Rb3Sr8ZnSn4 [R-3, No. 148] | ML-r2SCAN | volume-specific absorption cross-section σ_abs/V of a small sphere in H₂O (700–1350 nm): 5.61 μm²/μm³
Sn2ZnS [Cmcm, No. 63] | ML-r2SCAN | volume-specific absorption cross-section σ_abs/V of a small sphere in H₂O (700–1350 nm): 3.73 μm²/μm³
MgInBi3 [P21/m, No. 11] | ML-r2SCAN+rVV10 | volume-specific absorption cross-section σ_abs/V of a small sphere in H₂O (700–1350 nm): 2.80 μm²/μm³
Hf2CoMn3 [I-43m, No. 217] | ML-r2SCAN | volume-specific absorption cross-section σ_abs/V of a small sphere in H₂O (700–1350 nm): 4.16 μm²/μm³
Hf7Ga3 [Immm] | ML-r2SCAN | volume-specific absorption cross-section σ_abs/V of a small sphere in H₂O (700–1350 nm): 4.64 μm²/μm³
NbNiZn [P63/mmc, No. 194] | ML-r2SCAN | volume-specific absorption cross-section σ_abs/V of a small sphere in H₂O (700–1350 nm): 3.03 μm²/μm³
ZrCuGe2 [P4/nmm, No. 129] | ML-r2SCAN | volume-specific absorption cross-section σ_abs/V of a small sphere in H₂O (700–1350 nm): 4.71 μm²/μm³
LaPt3Cu2 [P6/mmm, No. 191] | ML-r2SCAN | volume-specific absorption cross-section σ_abs/V of a small sphere in H₂O (700–1350 nm): 3.83 μm²/μm³
La3P3Si2 [Cmmm] | ML-r2SCAN | volume-specific absorption cross-section σ_abs/V of a small sphere in H₂O (700–1350 nm): 8.43 μm²/μm³
Ta3Tc2 [P4/mmm, No. 123] | ML-r2SCAN | volume-specific absorption cross-section σ_abs/V of a small sphere in H₂O (700–1350 nm): 3.70 μm²/μm³
BaAu2Ga5 [Immm, No. 71] | ML-r2SCAN | volume-specific absorption cross-section σ_abs/V of a small sphere in H₂O (700–1350 nm): 3.45 μm²/μm³
La2GeS [R-3m, No. 166] | ML-r2SCAN+rVV10 | volume-specific absorption cross-section σ_abs/V of a small sphere in H₂O (700–1350 nm): 8.52 μm²/μm³
BaCr2Al3 [P4/mmm, No. 123] | ML-r2SCAN | volume-specific absorption cross-section σ_abs/V of a small sphere in H₂O (700–1350 nm): 4.75 μm²/μm³
Cu3In [P63/mmc, No. 194] | ML-r2SCAN | volume-specific absorption cross-section σ_abs/V of a small sphere in H₂O (700–1350 nm): 1.15 μm²/μm³
LaAgC [C2/m, No. 12] | ML-r2SCAN+rVV10 | volume-specific absorption cross-section σ_abs/V of a small sphere in H₂O (700–1350 nm): 7.71 μm²/μm³
TiAu4In [C2/m, No. 12] | ML-r2SCAN | volume-specific absorption cross-section σ_abs/V of a small sphere in H₂O (700–1350 nm): 3.90 μm²/μm³
Hf5AgHg2 [P42/mcm, No. 132] | ML-r2SCAN | volume-specific absorption cross-section σ_abs/V of a small sphere in H₂O (700–1350 nm): 5.02 μm²/μm³
Co2Al3 [Immm, No. 71] | ML-r2SCAN | volume-specific absorption cross-section σ_abs/V of a small sphere in H₂O (700–1350 nm): 7.32 μm²/μm³
Sc3MnZn [Cmcm, No. 63] | ML-r2SCAN | volume-specific absorption cross-section σ_abs/V of a small sphere in H₂O (700–1350 nm): 7.49 μm²/μm³
AuInTe2 [P-4m2, No. 115] | ML-r2SCAN | volume-specific absorption cross-section σ_abs/V of a small sphere in H₂O (700–1350 nm): 2.83 μm²/μm³
La2Pd4InAs3 [P-4m2, No. 115] | ML-r2SCAN | volume-specific absorption cross-section σ_abs/V of a small sphere in H₂O (700–1350 nm): 8.23 μm²/μm³
BaCaAgZn [Amm2, No. 38] | ML-r2SCAN | volume-specific absorption cross-section σ_abs/V of a small sphere in H₂O (700–1350 nm): 5.87 μm²/μm³
NiCu5Tl2 [Pbam] | ML-r2SCAN | volume-specific absorption cross-section σ_abs/V of a small sphere in H₂O (700–1350 nm): 3.67 μm²/μm³
Pt2RhTl [F-43m, No. 216] | ML-r2SCAN | volume-specific absorption cross-section σ_abs/V of a small sphere in H₂O (700–1350 nm): 3.55 μm²/μm³